Estimated by a model fitted to DFT

According to estimated r2SCAN+rVV10, a LaSn₃(110)/In(001) junction has an interface separation energy of 1.2 J/m².
According to estimated r2SCAN+rVV10, P-62m Pd2Si(11-21) on I-42d CuAlTe2(110) (remark: this method failed a lab check: work of separation) has an interface separation energy of 1.1 J/m².
According to estimated r2SCAN+rVV10, Fm-3m LiCl(100) on P2/c InNbO4(110) has an interface separation energy of 0.4 J/m².
At the estimated r2SCAN+rVV10 level, a NiSi(011)/Mo₃Ge(100) junction shows an interface separation energy of 4.1 J/m².
At the estimated r2SCAN+rVV10 level, a Ti₂InN(0001)/LaGa₂(0001) junction shows an interface separation energy of 3.7 J/m².
At the estimated r2SCAN+rVV10 level, a Hf₃AlN(010)/InF₃(0001) junction (remark: this method failed a lab check: work of separation) shows an interface separation energy of 3.3 J/m².
At the estimated r2SCAN+rVV10 level, I41/amd Zr9S2(001) on P4/mmm CoPt(001) shows an interface separation energy of 4.6 J/m².
According to estimated r2SCAN+rVV10, P42/mnm TaO2(101) on C2/c LuNbO4(110) (remark: this method failed a lab check: work of separation) has an interface separation energy of 1.6 J/m².
At the estimated r2SCAN+rVV10 level, a Ga₂AsP(112) [zincblende (110)]/La₂Zr₂O₇(110) junction shows an interface separation energy of 0.9 J/m².
At the estimated r2SCAN+rVV10 level, a KI(100)/CaF₂(110) junction shows an interface separation energy of 0.3 J/m².
At the estimated r2SCAN+rVV10 level, P6/mmm CoSn(0001) on R-3m Ti8C5(01-12) shows an interface separation energy of 3.6 J/m².
At the estimated r2SCAN+rVV10 level, Cmcm ScGe(111) on P63/mmc Co(0001) shows an interface separation energy of 3 J/m².
According to estimated r2SCAN+rVV10, a Mo₃Si(111)/SrNiF₆(112̄0) junction (remark: this method failed a lab check: work of separation) has an interface separation energy of 3.8 J/m².
At the estimated r2SCAN+rVV10 level, anti-anatase-type Mo₂N(101) covered by Sr(111) (remark: this method has passed no lab check, and failed one on pairs that react) shows a work of interfacial separation per unit area of 2.5 J/m².
According to estimated r2SCAN+rVV10, a V₃Ge(100)/Ti₃Al(101̄0) junction has an interface separation energy of 4.5 J/m².
According to estimated r2SCAN+rVV10, Fm-3m Ag(100) on Pm-3m ScPt3(110) has an interface separation energy of 3.2 J/m².
At the estimated r2SCAN+rVV10 level, an YAg(111)/Al₄C₃(0001) junction (remark: this method failed a lab check: work of separation) shows an interface separation energy of 1.5 J/m².
According to estimated r2SCAN+rVV10, Hf-terminated orthorhombic perovskite-type SrHfO₃(101) covered by Re(0001) (remark: this method failed a lab check: a work of adhesion's change between two substrates) has a work of interfacial separation per unit area of 1.5 J/m².
According to estimated r2SCAN+rVV10, a CoSi(111)/Pt₂Te₃(0001) junction has an interface separation energy of 1.7 J/m².
At the estimated r2SCAN+rVV10 level, a PdGa(110)/TiSe(101̄0) junction shows an interface separation energy of 1.5 J/m².
At the estimated r2SCAN+rVV10 level, Pmmn CuTe(001) on P42/mnm SnO2(110) (remark: this method failed a lab check: work of separation) shows an interface separation energy of 0.4 J/m².
At the estimated r2SCAN+rVV10 level, a body-centered cubic W(110)/Ta₂Ni(211) junction shows an interface separation energy of 5.4 J/m².
At the estimated r2SCAN+rVV10 level, a Ta₅B₆(010)/PtS(101) junction (remark: this method failed a lab check: work of separation) shows an interface separation energy of 2.5 J/m².
According to estimated r2SCAN+rVV10, P6/mmm NdGa2(0001) on P63/mmc Tb(10-10) has an interface separation energy of 2.8 J/m².